Estimated by a model fitted to DFT

Task: estimate the ML-predicted HSE06 result for the 0 state of Ti interstitial in CdTe (zinc-blende).
Answer: migration barrier 0.92 eV

Task: estimate the ML-predicted HSE06 result for Li on Si's site next to Si on Zr's site in zircon (ZrSiO4) (remark: shallow levels aren't counted).
Answer: E(-2/-3) − E_VBM 2.5 eV

Task: estimate the ML-HSE06 result for a complex of I on the N site and Se on the O site in Si2N2O [Cmc21].
Answer: pair binding energy for a Fermi level at the conduction band's bottom -0.07 eV

Task: estimate the estimated HSE06 result for a S_O substitution next to W on the Hf site in hafnon, HfSiO4.
Answer: energy released by the reaction S_O(0) + W_Hf(+1) → S_O–W_Hf(+1) 0.76 eV

Task: estimate the ML-HSE06 result for P at a site normally held by Mg next to Sc occupying one Mg site in rock-salt MgO.
Answer: reaction energy gain for P_Mg(-2) + Sc_Mg(0) + e⁻ → P_Mg–Sc_Mg(-3) 1.91 eV

Q: What does ML-estimated HSE06 give for the first-neighbour pair formed by Be substituting for Si and one Bi atom in place of a host Si atom in c-Si?
A: The neutral complex dissociation energy is 2.33 eV.

Task: estimate the surrogate HSE06 result for As substituting for O next to substitutional Fe on the Hf sublattice in monoclinic HfO2 [P21/c] (remark: shallow levels aren't counted).
Answer: -2/-3 charge-state transition energy above the VBM 3.89 eV

Q: What does surrogate HSE06 give for He(i), q = +2 in Ga2O3 (β-phase)?
A: The hopping barrier for long-range diffusion is 0.9 eV.